# Approximate values from a learned model

We ran ML-r2SCAN meta-GGA on Mn/Hf site exchange in Hf7Mn2O16 [#148] (charge: 0) and found that its formation energy of a pair of neighbouring anti-site defects is 1.38 eV.

When the (100) surface of CeN [Fm-3m] is calculated with ML-r2SCAN meta-GGA, the surface energy σ is 0.96 J m⁻².

We ran an ML model of a dielectric-dependent hybrid + spin-orbit coupling on PbTiO3/SrxPb1−xSnO3 (x = 0.5) on PbSnO3(001) (remark: this method failed a lab check) and found that its valence-band offset (PbTiO3 minus Sr0.5Pb0.5SnO3) is 0.63 eV.

We ran ML-r2SCAN meta-GGA on MoNbCN [#25] and found that its intrinsic resistivity at 300 K is 18.7 μΩ-cm.